Surrogate-model predictions

- cubic YMg(110) with a rhombohedral Ni$_{3}$C(11-23) overlayer: ML-predicted r2SCAN+rVV10 interfacial work of separation 3.56 J/m²
- hexagonal ZrTe(10-10) with a trigonal Ta$_{2}$N(0001) overlayer: ML-predicted r2SCAN+rVV10 interfacial work of separation 2.41 J/m²
- R-3c Al2O3(01-12) on Pna21 CdP2(010): ML-predicted r2SCAN+rVV10 interfacial work of separation 0.61 J/m²
- trigonal ZrTe$_{2}$(0001) with a tetragonal NbP(101) overlayer: ML-predicted r2SCAN+rVV10 interfacial work of separation 0.63 J/m²
- cubic GaSb(100) with a cubic UO$_{3}$(110) overlayer: ML-predicted r2SCAN+rVV10 interfacial work of separation 0.75 J/m²
- cubic Cu$_{3}$VSe$_{4}$(100) with a cubic SrO(100) overlayer: ML-predicted r2SCAN+rVV10 interfacial work of separation 0.97 J/m²
- P4/mbm Hf3Ge2(110) on Cmm2 V2MoO8(010): ML-predicted r2SCAN+rVV10 (remark: this method failed a lab check: work of separation) interfacial work of separation 3.42 J/m²
- hexagonal Er(0001) with a tetragonal PdHg(101) overlayer: ML-predicted r2SCAN+rVV10 interfacial work of separation 3.04 J/m²